None of the values below was calculated or measured; each is a machine-learned estimate of what the named method would yield. Some random noise has been added.

The surrogate HSE06 functional places the capture energy (drop in energy on adding one neutral interstitial to the neutral cluster) for the complex formed when an interstitial Ta atom joins the dopant-decorated vacancy Ga2V in Si (Fd-3m) at about 2.7 eV.
The binding energy (neutral pair relative to its separate neutral parts, positive if bound) obtained with surrogate HSE06 for an interstitial Ta atom as a nearest neighbour of the Bi_Si substitutional defect in SiGe is about -0.2 eV.
We consider one Mg atom in place of a host Si atom paired with one Ni atom in place of a host Si atom at nearest-neighbour distance in SiGe, for which the surrogate HSE06 pair binding energy (neutral charge states, negative if unbound) is 0.7 eV.
System: the Nb_i defect attached to a vacant site bordered by one P in substitutional positions in germanium; functional: surrogate HSE06; incremental binding energy (separate cluster and interstitial minus the combined complex, all neutral): about 3.4 eV.
Evaluating the binding energy (separated minus paired, all defects neutral) for Au at an interstitial site paired with an extra Pd atom between lattice sites at nearest-neighbour distance in SiGe, ordered as zinc blende (the real alloy is random) with surrogate HSE06 gives about 0.8 eV.
Q: What is the surrogate HSE06 neutral complex binding energy for the H_i defect with La at a site normally held by Ge as its nearest neighbour in SiGe (F-43m)? A: about 2.3 eV.
